Estimated by a model fitted to DFT

Crystal & Space group & Case & Method & Remark & Result \\
\hline
GaP & - & pair made of a niobium substitutional on gallium and a hydrogen interstitial defect (Nb(Ga)–Hᵢ) & ML-predicted DFT-HSE06 & shallow levels aren't counted & E(0/−1) - E_VBM 1.63 eV \\
GaN & - & pair made of a nickel substitutional on gallium and a phosphorus substitutional on nitrogen (Ni(Ga)–P(N)) & surrogate DFT-HSE06 & shallow levels aren't counted & E(0/−1) - E_VBM 1.39 eV \\
3C-SiC & - & pair made of a tantalum substitutional on silicon and a hydrogen interstitial defect (Ta(Si)–Hᵢ) & estimated DFT-HSE06 & shallow levels aren't counted & E(+2/0) - E_VBM 1.16 eV \\
beta-Ga₂O₃ & No. 12 & pair made of a magnesium substitutional on gallium and a chlorine interstitial defect (Mg(Ga)–Clᵢ) & estimated DFT-HSE06 & shallow levels aren't counted & E(−1/−2) - E_VBM 3.95 eV \\
baddeleyite-type HfO₂ & - & pair made of a vacant hafnium site and a chromium interstitial defect (Va(Hf)–Crᵢ) & estimated DFT-HSE06 & shallow levels aren't counted & E(−1/−2) - E_VBM 2.99 eV \\
CuAu-I ordered In₀.₅Ga₀.₅As & - & pair made of a vacant gallium site and a cobalt interstitial defect (Va(Ga)–Coᵢ), ordered alloy structure & ML-predicted DFT-HSE06 & shallow levels aren't counted & E(0/−1) - E_VBM 0.15 eV \\
θ-Al₂O₃ & - & pair made of a carbon substitutional on oxygen and a lithium substitutional on aluminum (C(O)–Li(Al)) & surrogate DFT-HSE06 & shallow levels aren't counted & E(+5/+4) - E_VBM 0.08 eV \\
AlN & - & pair made of a silicon substitutional on aluminum and a nickel interstitial defect (Si(Al)–Niᵢ) & estimated DFT-HSE06 & shallow levels aren't counted & E(+3/+2) - E_VBM 0.44 eV \\
α-quartz SiO₂ & - & pair made of an aluminum substitutional on silicon and a beryllium substitutional on silicon (Al(Si)–Be(Si)) & surrogate DFT-HSE06 & shallow levels aren't counted & E(0/−1) - E_VBM 1.9 eV \\
2H-WSe₂ & No. 194 & pair made of a carbon substitutional on selenium and a nickel substitutional on tungsten (C(Se)–Ni(W)) & estimated DFT-HSE06 & shallow levels aren't counted & E(−1/−2) - E_VBM 1.05 eV \\
Ge & - & pair made of nitrogen at a substitutional site and yttrium at a substitutional site (N(Ge)–Y(Ge)) & ML-estimated DFT-HSE06 & shallow levels aren't counted & E(−1/−2) - E_VBM 0.65 eV \\
ZnO & - & pair made of a carbon substitutional on oxygen and a germanium substitutional on zinc (C(O)–Ge(Zn)) & ML-predicted DFT-HSE06 & shallow levels aren't counted & E(+1/0) - E_VBM 2.3 eV \\